Learned estimates of DFT results for real and hypothetical materials:

compound	symmetry	theory	remark	top optical phonon [cm-1]
Na15AuMo8O32	C2/m, No. 12	ML-r²SCAN	without LO-TO splitting	928
Ca2Co3O8	P63mc, No. 186	ML-r2SCAN+U	without LO-TO splitting	681
Zn3CoS4	P-43m, No. 215	ML-r2SCAN+rVV10	without LO-TO splitting	332
Ba4Sb2SiS11	P-1, No. 2	ML-r2SCAN+rVV10	without LO-TO splitting	550
Rb3TlAu6Se5	P-62c, No. 190	ML-r2SCAN+rVV10	without LO-TO splitting	245
SrGd2In6Se13	C2, No. 5	ML-r2SCAN+rVV10	without LO-TO splitting	236
CsTeO4	I41/a, No. 88	ML-r²SCAN	without LO-TO splitting	890
Sr6Ti9V4O34	P-6m2, No. 187	ML-r2SCANh	without LO-TO splitting	981